ML estimates for possibly hypothetical materials.

tetragonal silver calcium aluminum telluride AgCa2AlTe4 (space group I-42m, tetragonal), calcium on the silver site (Ca_Ag) by ML-r2SCAN+rVV10 with HSE06 band edges (remark: further charges may be stable) -> E(+/0) - E_VBM 2.37 eV
orthorhombic Na10LuMgCr6Sn13 (space group Ima2, orthorhombic) by ML-r2SCAN (remark: without LO-TO splitting) -> top zone-centre optical mode 256 cm⁻¹
tetragonal calcium lanthanum silicide Ca3LaSi8 (space group P-4m2, tetragonal) by ML-r2SCAN -> formation energy -0.43 eV per atom
monoclinic Ti6Pt5Cu intermetallic (space group C2/m, monoclinic) by ML-r2SCAN -> predicted E_g 0.00 eV
K4CuTeO6 (space group P-1) by ML-r2SCAN+U -> m_e* 19.2 mₑ
tetragonal sodium samarium selenide NaSmSe2 (space group I41/amd, tetragonal), (100)-oriented surface by ML-r2SCAN (remark: 4f levels left out) -> ionization potential (IP) 5.17 eV
hexagonal Pt6AuAl2 intermetallic (space group P-62m, hexagonal) by ML-r2SCAN -> compression modulus 213 GPa
In0.1875Ga0.8125P0.8125Sb0.1875/In0.0625Al0.4375Ga0.5As0.8125P0.1875, strained to GaAs (110) by ML-HSE06 + spin-orbit coupling (remark: this method failed a lab check) -> valence band offset ΔE_v (positive if lower in the second layer) 0.24 eV
Zr3Mn2Pt (space group P4/mmm) by ML-r2SCAN -> shear modulus 40.2 GPa
Be4B on CdSe(0001) by ML-r2SCAN with HSE06 band edges (remark: this method failed a lab check) -> electron injection barrier -0.51 eV
trigonal strontium cadmium mercury fluoride SrCdHgF6 (space group P-31c, trigonal) by ML-r2SCAN+U -> shear modulus 17.4 GPa
rhombohedral francium titanium nitride FrTi4N5 (space group R-3m, rhombohedral), neutral vacant nitrogen site (Va_N), N-rich growth conditions by ML-r2SCAN -> formation energy 2.46 eV
Ni (111) coating on CaWO4 (001) by ML-r2SCAN+rVV10 with HSE06 band edges -> electron injection barrier 1.36 eV
triclinic lanthanum molybdenum oxide La2Mo4O15 (space group P-1, triclinic), (101)-oriented surface by ML-r2SCAN -> γ_surf 0.42 J/m2
cubic cesium sodium scandium fluoride Cs2NaScF6 (space group Fm-3m, cubic), calcium replacing sodium (Ca_Na) by ML-r2SCAN with HSE06 band edges (remark: further charges may be stable) -> E(0/−) - E_VBM 8.62 eV
InAlP (In content 6.25%)/In0.1875Al0.6875Ga0.125P, strained to GaAs (001) by ML-HSE06 + spin-orbit coupling (remark: this method failed a lab check) -> conduction band offset ΔE_c (positive if lower in the first layer) 0.16 eV
Ba2SiSe5 (space group P-1) by ML-HSE06 -> predicted E_g 2.34 eV
melt-quenched amorphous Sn-Si-La-O (cation ratio Sn:Si:La = 63:25:12) by ML-r2SCAN (remark: a learned potential made the glass) -> zero-frequency dielectric constant 12.8
AlP/GeSn (Sn content 3.125%), strained to GaAs (001) by ML-HSE06 + spin-orbit coupling (remark: this method failed a lab check) -> conduction band offset ΔE_c (positive if lower in the first layer) 0.40 eV
WB2 on ZnO(10-10) by ML-r2SCAN with HSE06 band edges (remark: this method failed a lab check) -> electron injection barrier -0.19 eV
tetragonal AlInAs2 (001) [zincblende (100)]/monoclinic Ba2ZnO3 (001) junction by ML-r2SCAN+rVV10 with HSE06 band edges -> valence band offset ΔE_v (positive if lower in the substrate) 2.23 eV
rhombohedral lithium ruthenium oxide LiRuO3 (space group R-3, rhombohedral), (10-17)-oriented surface, from the bulk band edges by ML-HSE06 -> ionization potential (IP) 7.52 eV
orthorhombic Al11Ag2Sb5S13O17 (space group Cmcm, orthorhombic), T = 300 K by ML-r2SCAN -> lattice contribution to thermal conductivity in the isotopically pure limit 2.85 W/m-K
amorphous Si14Mg7Te55Se24 by ML-r2SCAN (remark: a learned potential made the glass) -> zero-frequency dielectric constant 16.7